Neural-network predictions for known or invented materials (not simulated directly)

| Crystal | Symmetry | Method | Result |
|---|---|---|---|
| MgTiO2F2 | Cmmm | ML-HSE06 hybrid DFT | ion-clamped dielectric constant 3.37 |
| BaGeSe2 | Pmc2_1 | ML-HSE06 hybrid DFT | ion-clamped dielectric constant 8.1 |
| Mg7CdSe7S | P-1 | ML-r2SCAN meta-GGA | ion-clamped dielectric constant 5.45 |
| MgSbO3 | R3 | ML-r2SCAN meta-GGA | ε_elec from r2SCAN 4.37 |
| BaMg2Sc2N4 | Cm | ML-r2SCAN meta-GGA | ion-clamped dielectric constant 6.20 |
| K2Li3P3O10 | C2/c | ML-HSE06 hybrid DFT | ion-clamped dielectric constant 2.24 |
| Pb4Bi2Te7 | R-3m | ML-HSE06 hybrid DFT | ion-clamped dielectric constant 23.7 |
| TiAs4 | P4_12_12 | ML-r2SCAN meta-GGA | ion-clamped dielectric constant 21.4 |
| Ga4GeS4 | Pa-3 | ML-HSEsol | ion-clamped dielectric constant 6.96 |
| NdY3Se6 | P21/m | ML-r2SCAN meta-GGA | ion-clamped dielectric constant 7.23 |
| Na6PbO5 | I4mm | ML-r2SCAN meta-GGA | ε_elec from r2SCAN 3.26 |
| Li5Sc15Cu2Mo6O48 | I4/m | ML-HSE06 hybrid DFT | ion-clamped dielectric constant 5.11 |